A fitted model's guesses for materials that may not exist:

## Al(111)/monolayer α-In2Se3 (tetrahedral In down)
ML-r²SCAN+rVV10 with HSE06 band edges results
remark: this method failed a lab check
n-SBH: 0.2 eV

## monolayer MoSSe (S side down) on Ca2N
ML-r²SCAN+rVV10 with HSE06 band edges results
remark: this method failed a lab check
n-SBH: 0.4 eV

## ZrSiTe/monolayer MoTe2
ML-r²SCAN+rVV10 with HSE06 band edges results
remark: this method failed a lab check
n-SBH: 1.2 eV

## Au(100)/monolayer WSSe (S side down)
ML-r²SCAN+rVV10 with HSE06 band edges results
remark: this method failed a lab check
n-SBH: 0.7 eV

## Pt(111)/monolayer PbI2
ML-r²SCAN+rVV10 with HSE06 band edges results
remark: this method failed a lab check
n-SBH: 0.6 eV

## Al(110)/monolayer ZrS3
ML-r²SCAN+rVV10 with HSE06 band edges results
remark: this method failed a lab check
n-SBH: 0.1 eV

## NiSi2(110)/monolayer GaSe
ML-r²SCAN+rVV10 with HSE06 band edges results
remark: this method failed a lab check
n-SBH: 1.3 eV

## In(101)/monolayer ZrSe2
ML-r²SCAN+rVV10 with HSE06 band edges results
remark: this method failed a lab check
n-SBH: 0.2 eV